Machine-learning estimates for real and hypothetical materials (not first-principles results).

An O vacancy (VO) in Cs3Sc(AsO4)2 (#164) was studied in ML-r2SCAN with HSE06 band edges (remark: further charges may be stable), where its transition level above valence band (0/-1) equals 4.8 eV.